Machine-learning estimates, not calculations

crystal; method; remark; work of separation per unit area [J/m2]
Fm-3m CaSe(100) on P63/mmc SrCuAs(10-10); ML-predicted r²SCAN+rVV10; -; 0.84
Fm-3m lead(111) on top of F-43m niobium iron antimonide (110); ML-predicted r²SCAN+rVV10; this method failed a lab check: work of separation; 1.63
Pm-3m HoTl(110) on top of P4/mmm iron platinum (001); ML-predicted r²SCAN+rVV10; -; 3.56
Fd-3m ScNi₂(100) on top of P4/nmm zirconium monosulfide (001); ML-predicted r²SCAN+rVV10; -; 1.87
Cmcm CaTi2O4(001) on P6/mmm ScB2(10-11); ML-predicted r²SCAN+rVV10; -; 1.92
Pnma titanium monosilicide (110) on top of Cmcm zirconium disilicide (010); ML-predicted r²SCAN+rVV10; -; 2.94
R-3 Mo₃Te₄(11-20) on top of Cmcm Pd₃S(111); ML-predicted r²SCAN+rVV10; -; 1.46
Pm-3m thorium monotelluride (110) on top of Fm-3m lead selenide (110); ML-predicted r²SCAN+rVV10; this method failed a lab check: work of separation; 1.16
I4/mcm Co2B(110) on I41/amd Mo2N(101); ML-predicted r²SCAN+rVV10; -; 5.19
Pnma yttrium scandate (001) on top of Cmc2₁ strontium pyroniobate (010); ML-predicted r²SCAN+rVV10; -; 1.42
P6/mmm scandium diboride (10-11) on top of R-3m RbLaO₂(10-14); ML-predicted r²SCAN+rVV10; this method failed a lab check: work of separation; 0.85
P2/c indium niobate (010) on top of Fd-3m carbon(110); ML-predicted r²SCAN+rVV10; -; 2.42